Learned estimates of DFT results for materials that may not exist (not first-principles results).

According to ML-r2SCAN+rVV10, a XeIF7(110) (I4/m)/Al2O3(0001) (R-3c) junction (remark: this method failed a lab check) has a work per unit area to separate the interface into two free surfaces of 0.66 J/m^2.
At the ML-r2SCAN+rVV10 level, a Ti5Si4(001) (P4_12_12)/AgYTe2(001) (P-42_1m) junction (remark: this method failed a lab check) shows a work per unit area to separate the interface into two free surfaces of 1.61 J/m^2.
According to ML-r2SCAN+rVV10, a Mo2GaC(10-10) (P6_3/mmc)/MgF2(110) (P4_2/mnm) junction (remark: this method failed a lab check) has a work per unit area to separate the interface into two free surfaces of 0.48 J/m^2.
At the ML-r2SCAN+rVV10 level, a Th(100) (Fm-3m)/FeAl2O4(100) (Fd-3m) junction (remark: this method failed a lab check) shows a work per unit area to separate the interface into two free surfaces of 3.03 J/m^2.
According to ML-r2SCAN+rVV10, Ima2 Ba2In2O5(100) on Pm-3m LaAlO3(110) (remark: this method failed a lab check) has a work per unit area to separate the interface into two free surfaces of 2.00 J/m^2.
At the ML-r2SCAN+rVV10 level, a NaInSe2(11-20) (R-3m)/Ta2O5(110) (C2/c) junction (remark: this method failed a lab check) shows a work per unit area to separate the interface into two free surfaces of 0.80 J/m^2.
At the ML-r2SCAN+rVV10 level, a V2B3(111) (Cmcm)/BP(110) (F-43m) junction (remark: this method failed a lab check) shows a work per unit area to separate the interface into two free surfaces of 2.80 J/m^2.
According to ML-r2SCAN+rVV10, Pnma PdSi(101) on Pnma Bi2S3(100) (remark: this method failed a lab check) has a work per unit area to separate the interface into two free surfaces of 0.84 J/m^2.
According to ML-r2SCAN+rVV10, P-3m1 Mg3Sb2(0001) on P21/m ZrS3(001) (remark: this method failed a lab check) has a work per unit area to separate the interface into two free surfaces of 0.59 J/m^2.
According to ML-r2SCAN+rVV10, a HfIr3(100) (Pm-3m)/RuAs2(101) (Pnnm) junction (remark: this method failed a lab check) has a work per unit area to separate the interface into two free surfaces of 4.24 J/m^2.
At the ML-r2SCAN+rVV10 level, a TiSe(10-10) (P6_3/mmc)/CaWO4(001) (I4_1/a) junction (remark: this method failed a lab check) shows a work per unit area to separate the interface into two free surfaces of 0.64 J/m^2.
According to ML-r2SCAN+rVV10, a Hf2Si(211) (I4/mcm)/BaO2(001) (I4/mmm) junction (remark: this method failed a lab check) has a work per unit area to separate the interface into two free surfaces of 5.61 J/m^2.
At the ML-r2SCAN+rVV10 level, a RuO2(100) (P4_2/mnm)/Cs2O(0001) (R-3m) junction (remark: this method failed a lab check) shows a work per unit area to separate the interface into two free surfaces of 0.80 J/m^2.
At the ML-r2SCAN+rVV10 level, Fm-3m ThSe(100) on P-3m1 HfS2(0001) (remark: this method failed a lab check) shows a work per unit area to separate the interface into two free surfaces of 1.20 J/m^2.
According to ML-r2SCAN+rVV10, a Mo(110) (Im-3m)/HfSiO4(101) (I4_1/amd) junction (remark: this method failed a lab check) has a work per unit area to separate the interface into two free surfaces of 1.66 J/m^2.
At the ML-r2SCAN+rVV10 level, a ThO2(110) (Fm-3m)/ZnPdF6(0001) (R-3) junction, lattice match 2 (remark: this method failed a lab check) shows a work per unit area to separate the interface into two free surfaces of 1.22 J/m^2.